## Mn2PtO4 (Cmce)
ML-DFT (r2SCAN) results
E_f: -1.50 eV atom⁻¹